Calculated results with some random noise added

approximate HSE06 predicts that C on the N sublattice directly beside C occupying one N site in orthorhombic Si2N2O has a pair binding energy at total charge +2 of 1.16 eV.
approximate r2SCAN predicts that the As_N–V_N complex in the +1 charge state in Si3N4 in P63/m (β-phase) has a hopping barrier for long-range diffusion (along [0 0 1]) of 4.8 eV.
approximate HSE06 predicts that the Pt interstitial carrying total charge +2 in rhombohedral LaAlO3 has a hopping barrier for long-range diffusion (in all three dimensions) of 4.2 eV.
approximate HSE06 gives the C_N-Li_Al pair in wurtzite AlN in P63mc (remark: C_N–Li_Al(+5) can rearrange into a lower defect; C_N–Li_Al(+5) may not be converged; C_N–Li_Al can rearrange into a lower defect; C_N(+4) may not be converged) a complex binding energy for total charge +5 of 6.01 eV.
approximate HSE06 gives P in place of one Si atom next to the Si vacancy in 3C-SiC (remark: P_Si–v_Si can rearrange into a lower defect; v_Si can rearrange into a lower defect) a binding energy of the pair in charge state 0 of 0.61 eV.
approximate HSE06 gives a complex of N replacing a S atom and P replacing a S atom in 2H-MoS2 (remark: N_S–P_S(-2) has its parts in two layers) an energy of the 0/-2 transition below the conduction band bottom of 1.1 eV.
approximate HSE06 predicts that a single Si vacancy immediately neighbouring one Bi atom in place of a host Si atom in silicon (remark: at or just beyond a band edge in HSE06) has a -1/-2 level, VBM-referenced of 1.04 eV.
approximate r2SCAN gives the -1 state of Br(i) in CdTe (zinc-blende) a migration barrier (in all three dimensions) of 0.82 eV.